Output of a DFT surrogate for known or invented materials

Q: What does ML-r2SCAN give for LiCa4La3Mg5Ag [Imm2]?
A: The lowest unscreened intraband plasma energy over electric-field directions is 1.98 eV.

Task: estimate the ML-r2SCAN+rVV10 result for SrCaAs₃Pt [Fmmm].
Answer: lowest unscreened intraband plasma energy over electric-field directions 1.79 eV

Q: What does ML-r2SCAN give for Ta₄SnC₂As [P-6m2]?
A: The lowest unscreened intraband plasma energy over electric-field directions is 3.69 eV.

Task: estimate the ML-r2SCAN result for ScInCu₅Si₂ [P4/mmm].
Answer: lowest unscreened intraband plasma energy over electric-field directions 4.84 eV

Q: What does ML-r2SCAN give for Ba₃Mg₃RhPd₂ [P-62m]?
A: The lowest unscreened intraband plasma energy over electric-field directions is 2.65 eV.

Q: What does ML-r2SCAN give for NiAu₅Zn₄ [P4/mmm]?
A: The lowest unscreened intraband plasma energy over electric-field directions is 7.00 eV.

Task: estimate the ML-r2SCAN+rVV10 result for PdAg₂Te₆ [C2/m].
Answer: lowest unscreened intraband plasma energy over electric-field directions 2.92 eV

Task: estimate the ML-r2SCAN result for Ta₅W₂ [I4/mmm].
Answer: lowest unscreened intraband plasma energy over electric-field directions 5.64 eV

Q: What does ML-r2SCAN give for HfIr₂ [I4₁/amd]?
A: The lowest unscreened intraband plasma energy over electric-field directions is 3.17 eV.

Q: What does ML-r2SCAN give for SrZnAl [R3m]?
A: The lowest unscreened intraband plasma energy over electric-field directions is 3.57 eV.

Q: What does ML-r2SCAN give for La3In9Cu24Ag2 [P31m]?
A: The lowest unscreened intraband plasma energy over electric-field directions is 3.05 eV.

Task: estimate the ML-r2SCAN result for Pd₇InTm₂Se₂ [C2/m].
Answer: lowest unscreened intraband plasma energy over electric-field directions 1.95 eV

Q: What does ML-r2SCAN give for Ca₂Zn₃AgGe₄ [C222₁]?
A: The lowest unscreened intraband plasma energy over electric-field directions is 2.21 eV.

Q: What does ML-r2SCAN give for CaRh₂Zn₂In [P-3m1]?
A: The lowest unscreened intraband plasma energy over electric-field directions is 3.12 eV.

Q: What does ML-r2SCAN give for Mg₂TiTaN₄ [P2/m]?
A: The lowest unscreened intraband plasma energy over electric-field directions is 3.29 eV.

Task: estimate the ML-r2SCAN result for ZrCoAs₃ [Pnma].
Answer: lowest unscreened intraband plasma energy over electric-field directions 1.29 eV

Q: What does ML-r2SCAN give for Al₃Zn₄Sn₈Pd₂Rh [C2/m]?
A: The lowest unscreened intraband plasma energy over electric-field directions is 3.58 eV.

Q: What does ML-r2SCAN give for LaCu₄Mg [Cmmm]?
A: The lowest unscreened intraband plasma energy over electric-field directions is 4.33 eV.

Q: What does ML-r2SCAN give for YAuSn2 [Cmcm]?
A: The lowest unscreened intraband plasma energy over electric-field directions is 2.70 eV.

Task: estimate the ML-r2SCAN result for Sr₄La₂Hf₃Cu₃ [Pmc2₁].
Answer: lowest unscreened intraband plasma energy over electric-field directions 1.28 eV

Q: What does ML-r2SCAN give for Zr₂Al₂CoSi₅Ru₃ [Cmce]?
A: The lowest unscreened intraband plasma energy over electric-field directions is 1.73 eV.

Task: estimate the ML-r2SCAN result for La₁₆Zr₇Si₆Ge₂S₂₀ [R-3m].
Answer: lowest unscreened intraband plasma energy over electric-field directions 1.59 eV

Q: What does ML-r2SCAN give for Li₇Au₂ [P-3m1]?
A: The lowest unscreened intraband plasma energy over electric-field directions is 4.74 eV.

Q: What does ML-r2SCAN give for Ir₁₄InGa [P4/mmm]?
A: The lowest unscreened intraband plasma energy over electric-field directions is 4.30 eV.